These calculated values have been blurred a little, so none is exact.

The value we adopt for the approximate r2SCAN lowest energy found relative to the nearest pair (charge +1, 4.5 Å apart) of the Sc-C pair (Sc_{Ga}–C_{Ga}) in wurtzite GaN is 0.28 eV.
What does approximate r2SCAN (VASP, on a learned potential's structure, cutoff ev: 450, grain ang: 13, mesh ang: 32, relaxed ang: 9) give for the segregation energy per defect of a Σ13(510) copper grain boundary containing a monovacancy at the compressed site, O substituted at the spacious site and one C atom in interstitial void 1? about -0.78 eV.
If you need the migration barrier (in all three dimensions) for Ge diffusing interstitially in ZnS (F-43m, No. 216, zinc-blende, neutral charge state), approximate HSE06 gives about 0.91 eV.
When the aluminum impurity occupying germanium site 3 in plane 3, surrounded by 2 Ge and 2 Si, at an amorphous Ti0.50(Si,Ge)0.50 contact on Si0.5Ge0.5 (sample 10) is treated with approximate HSE06 + spin-orbit coupling, the segregation energy from the bulk is -0.4 eV.
Based on approximate r2SCAN, the free energy of segregation to grain boundaries for S in Ti at 600 K is estimated at about -0.35 eV.
The approximate r2SCAN segregation energy (from the interior of Si0.5Ge0.5) for an interfacial Mg_Ge or Mg_Si defect in the Si0.5Ge0.5/Si(111) heterostructure (sheet concentration of 0.65×10¹⁴ atoms/cm²) (remark: the alloy is an ordered stand-in) is 0.05 eV.
In the case of O_N at the In0.25Ga0.75N/GaN(0001) interface (sheet concentration of 2.85×10¹⁴ atoms/cm²), the segregation energy (from the interior of In0.25Ga0.75N) from approximate r2SCAN is 0.0 eV.
Within the approximate HSE06 approximation, the transition level above valence band (+1/0) for the O-Al pair (O_{i}–Al_{Ga}) in monoclinic Ga2O3 takes the value about 1.27 eV.
As for the vacancy-Si pair (Vac_{O}–Si_{Al}) in alpha-Al2O3 (R-3c, No. 167) (remark: Si_Al–v_O(-3) can rearrange into a lower defect; Si_Al–v_O can rearrange into a lower defect; some electrons of Si_Al(-3) may be the host's own), the binding energy (positive if they attract) (Fermi level at the conduction band's bottom) with approximate HSE06 comes out at about 2.65 eV.
In approximate r2SCAN, the top of the highest hop in which the guest moves associated with Vac_{Cu}-mediated Al_{Cu} diffusion in Cu (Fm-3m, No. 225, fcc) is about 1.0 eV.
